amorphous Sb65Si23Te12 / ML-r2SCAN with HSE06's shift (remark: a learned potential made the glass; this method failed a lab check) / predicted Tauc band gap: 0.27 eV
amorphous Zr0.71Ta0.21Si0.08O2.105 / ML-r2SCAN with HSE06's shift (remark: a learned potential made the glass; this method failed a lab check) / predicted Tauc band gap: 4.97 eV
amorphous Al0.54Hf0.46O1.73 / ML-r2SCAN with HSE06's shift (remark: a learned potential made the glass; this method failed a lab check) / predicted Tauc band gap: 5.76 eV
amorphous Ge0.86Ba0.14O1.86 / ML-r2SCAN with HSE06's shift (remark: a learned potential made the glass; this method failed a lab check) / predicted Tauc band gap: 4.47 eV
amorphous Bi0.72La0.28O1.5 / ML-r2SCAN with HSE06's shift (remark: a learned potential made the glass; this method failed a lab check) / predicted Tauc band gap: 3.06 eV
amorphous Ti0.55Ga0.35Ta0.1O1.875 / ML-r2SCAN with HSE06's shift (remark: a learned potential made the glass; this method failed a lab check) / predicted Tauc band gap: 4.21 eV
amorphous Ca0.45Y0.38Nb0.17O1.445 / ML-r2SCAN with HSE06's shift (remark: a learned potential made the glass; this method failed a lab check) / predicted Tauc band gap: 4.65 eV
amorphous Al0.79Ge0.14Y0.07OxNy (N/(N+O) = 0.5) / ML-r2SCAN with HSE06's shift (remark: a learned potential made the glass; this method failed a lab check) / predicted Tauc band gap: 4.05 eV
amorphous In35Bi54Se11 / ML-r2SCAN with HSE06's shift (remark: a learned potential made the glass; this method failed a lab check) / predicted Tauc band gap: 0.58 eV
amorphous Si0.97Ba0.03O1.97 / ML-r2SCAN with HSE06's shift (remark: a learned potential made the glass; this method failed a lab check) / predicted Tauc band gap: 7.51 eV
amorphous Sb31Si14Te55 / ML-r2SCAN with HSE06's shift (remark: a learned potential made the glass; this method failed a lab check) / predicted Tauc band gap: 0.83 eV
amorphous Hf0.5Y0.4Si0.1OxNy (N/(N+O) = 0.29) / ML-r2SCAN with HSE06's shift (remark: a learned potential made the glass; this method failed a lab check) / predicted Tauc band gap: 3.81 eV
amorphous Si69Ba24Sr7 oxynitride with 43% N / ML-r2SCAN with HSE06's shift (remark: a learned potential made the glass; this method failed a lab check) / predicted Tauc band gap: 4.63 eV
Si29.6La2.7Y1.7O65.9 glass / ML-r2SCAN with HSE06's shift (remark: a learned potential made the glass; this method failed a lab check) / predicted Tauc band gap: 6.69 eV
amorphous As58Sn4Te38 / ML-r2SCAN with HSE06's shift (remark: a learned potential made the glass; this method failed a lab check) / predicted Tauc band gap: 0.58 eV
amorphous Te0.92Ti0.08OxNy (N/(N+O) = 0.2) / ML-r2SCAN with HSE06's shift (remark: a learned potential made the glass; this method failed a lab check) / predicted Tauc band gap: 3.05 eV
amorphous Si0.79Ge0.21O2 / ML-r2SCAN with HSE06's shift (remark: a learned potential made the glass; this method failed a lab check) / predicted Tauc band gap: 6.16 eV
amorphous Al0.6W0.34Hf0.06O2.04 / ML-r2SCAN with HSE06's shift (remark: a learned potential made the glass; this method failed a lab check) / predicted Tauc band gap: 4.32 eV
amorphous Ga11Ge26Se58Te5 / ML-r2SCAN with HSE06's shift (remark: a learned potential made the glass; this method failed a lab check) / predicted Tauc band gap: 1.36 eV
amorphous Ge46S7Se36Si11 / ML-r2SCAN with HSE06's shift (remark: a learned potential made the glass; this method failed a lab check) / predicted Tauc band gap: 0.81 eV
amorphous Si55P30Al15 oxide / ML-r2SCAN with HSE06's shift (remark: a learned potential made the glass; this method failed a lab check) / predicted Tauc band gap: 7.54 eV
amorphous Te0.83P0.17O2.085 / ML-r2SCAN with HSE06's shift (remark: a learned potential made the glass; this method failed a lab check) / predicted Tauc band gap: 3.60 eV
amorphous Zr83Ti17 oxide / ML-r2SCAN with HSE06's shift (remark: a learned potential made the glass; this method failed a lab check) / predicted Tauc band gap: 4.45 eV
amorphous Si0.68B0.2La0.12OxNy (N/(N+O) = 0.65) / ML-r2SCAN with HSE06's shift (remark: a learned potential made the glass; this method failed a lab check) / predicted Tauc band gap: 4.59 eV